# Learned estimates of DFT results (not calculations)

When monolayer SnO on TaN(110) is calculated with ML-r2SCAN+rVV10, the work of adhesion W<sub>adh</sub> for rigid separation is 1.92 J m-2.
When the ML MoSi<sub>2</sub>N<sub>4</sub>/Ru(11-20) interface is calculated with ML-r2SCAN+rVV10, the work of adhesion W<sub>adh</sub> for rigid separation is 0.86 J m-2.
We ran ML-r2SCAN+rVV10 on the ML HfS<sub>2</sub>/As(01-12) interface and found that its work of adhesion W<sub>adh</sub> for rigid separation is 0.34 J m-2.
We ran ML-r2SCAN+rVV10 on the ML Bi<sub>2</sub>Se<sub>3</sub>/1T-TaS<sub>2</sub> interface and found that its work of adhesion W<sub>adh</sub> for rigid separation is 0.27 J m-2.
When the ML SnS<sub>2</sub>/Cu(111) interface is calculated with ML-r2SCAN+rVV10, the work of adhesion W<sub>adh</sub> for rigid separation is 1.96 J m-2.
When monolayer α-In2Se3 (octahedral In down) on NbC(100) is calculated with ML-r2SCAN+rVV10, the work of adhesion W<sub>adh</sub> for rigid separation is 0.87 J m-2.
When the ML ZrNCl/Re(0001) interface is calculated with ML-r2SCAN+rVV10, the work of adhesion W<sub>adh</sub> for rigid separation is 0.45 J m-2.
When the ML α-In<sub>2</sub>Se<sub>3</sub> (tetrahedral In down)/NbS<sub>2</sub> interface is calculated with ML-r2SCAN+rVV10, the work of adhesion W<sub>adh</sub> for rigid separation is 0.26 J m-2.
We ran ML-r2SCAN+rVV10 on the ML WS<sub>2</sub>/As(01-12) interface and found that its work of adhesion W<sub>adh</sub> for rigid separation is 0.36 J m-2.
We ran ML-r2SCAN+rVV10 on monolayer MoSSe (Se side down) on Pb(100) and found that its work of adhesion W<sub>adh</sub> for rigid separation is 0.38 J m-2.
We ran ML-r2SCAN+rVV10 on the ML BiOI/Sn(101) interface and found that its work of adhesion W<sub>adh</sub> for rigid separation is 0.27 J m-2.
We ran ML-r2SCAN+rVV10 on the ML WSSe (S side down)/AuIn<sub>2</sub>(111) interface and found that its work of adhesion W<sub>adh</sub> for rigid separation is 0.42 J m-2.